Estimated by a model fitted to DFT

Formula  Method  Remark  Work of separation W_sep [J m-2]
Ta2N (11-2-1) (P-31m) grown on Os (0001) (P63/mmc)  ML-predicted r2SCAN+rVV10  -  5.1
TbHg (100) (Pm-3m) grown on NdS2 (100) (P21/c)  ML-predicted r2SCAN+rVV10  this method failed a lab check: work of separation  2.2
TiTc (110) (Pm-3m) grown on TcP3 (100) (Pnma)  ML-predicted r2SCAN+rVV10  this method failed a lab check: work of separation  3.7
Co (111) (Fm-3m) grown on Ru2B3 (10-10) (P63/mmc)  ML-predicted r2SCAN+rVV10  -  4.5
SrGa4 (112) (I4/mmm) grown on DyCl3 (001) (Cmcm)  ML-predicted r2SCAN+rVV10  this method failed a lab check: work of separation  0.5
P42/mnm RuO2(101) on P42/mnm IrO2(101)  ML-predicted r2SCAN+rVV10  -  4.3
W(110) on Li-ended LiAlO2(101) (γ-LiAlO2 structure)  ML-predicted r2SCAN+rVV10  this method failed a lab check: a work of adhesion's change between two substrates  0.9
R-3c PrAlO3(11-20) on P21/m ZrS3(001)  ML-predicted r2SCAN+rVV10  -  0.5